Machine-learning estimates, not calculations

P4/mmm BaNb7O9(001)/P6_3/mmc YSF(10-10) interface | ML-estimated r²SCAN+rVV10 (remark: this method failed a lab check: work of separation) | work of interfacial separation: 0.8 J m⁻²